According to ML-HSE06, tetragonal Si₂ZrO₆ (P4₂/nmc) has an electronic permittivity of 3.06.
At the ML-HSE06 level, Ba4Bi6O19 (I23) shows an electronic permittivity of 4.32.